Surrogate-model predictions

| Crystal | Symmetry | System | Theory | Remark | Transition level above valence band (+2/+1) [eV] |
|---|---|---|---|---|---|
| monoclinic HfO2 | P21/c, monoclinic | F–Mo complex (F_i–Mo_Hf) | ML-DFT-HSE06 | shallow levels aren't counted | 0.51 |